ML estimates for materials that may not exist (not simulated directly):

ML-r²SCAN+rVV10 run on Li₂GeSeS₂ (Cmc2₁, No. 36) finished: mean lattice thermal conductivity with one isotope of each element at 300 K by the Boltzmann equation in r2SCAN = 6 W/(m K)